Output of a DFT surrogate (not simulated directly).

formula & symmetry & method & result \\
\hline
C3 Ni2 & I-43d, no. 220 & ML-r²SCAN & ħω_p 2.52 eV \\
Ni2 Pd1 Pt8 & C2/m, no. 12 & ML-r²SCAN & ħω_p 4.23 eV \\
Mn2 Ni1 Si1 & F-43m, no. 216 & ML-r²SCAN & ħω_p 3.20 eV \\
Na7 Sc1 Se2 & R-3m, no. 166 & ML-r²SCAN & ħω_p 3.50 eV \\
Ce2RuRh4B4 & Fmmm & ML-r²SCAN & ħω_p 2.15 eV \\
N5 P1 Y3 & I4/mcm, no. 140 & ML-r²SCAN & ħω_p 2.09 eV \\
La6 Mn1 Ni3 Pd2 Sb3 & R-3m, no. 166 & ML-r²SCAN & ħω_p 2.04 eV \\
Zr4In3Si8Ag3 & P4/mmm & ML-r²SCAN & ħω_p 3.73 eV \\
Co4 Hf5 Zr1 & P4/mmm, no. 123 & ML-r²SCAN & ħω_p 3.51 eV \\
Ga3 Ni1 Pd2 Zn3 & P-62m, no. 189 & ML-r²SCAN & ħω_p 5.77 eV \\
Co5 Ni1 Se16 Ti2 & C2/m, no. 12 & ML-r2SCAN+rVV10 & ħω_p 2.00 eV \\
MgRh3N & Pm-3m & ML-r²SCAN & ħω_p 3.90 eV \\
Ba12 Ca18 Pd25 & Im-3m, no. 229 & ML-r²SCAN & ħω_p 2.23 eV \\
La1 Pd5 Sb2 & Immm, no. 71 & ML-r²SCAN & ħω_p 3.42 eV \\
Li2PdSi & R-3m & ML-r²SCAN & ħω_p 6.69 eV \\
Al3 Ir1 O2 & R-3m, no. 166 & ML-r2SCAN, from the Fermi surface & mean plasma energy ħω_p 4.36 eV \\